Learned estimates of DFT results for known or invented materials (not first-principles results):

formula, symmetry, theory, result
1L-BiOBr/Ni(111) interface, -, ML-r2SCAN+rVV10, unrelaxed W_sep 0.53 J/m2
In3N2O2F11, P-1, ML-HSE06, predicted bandgap energy 4.84 eV